Within ML-TASK, monoclinic MoO₄Zn is found to have an estimated E_gap of 2.89 eV. Ac2Cd2SbPO2 (Cc) was studied in ML-DFT-r2SCAN, where its estimated E_gap equals 1.15 eV.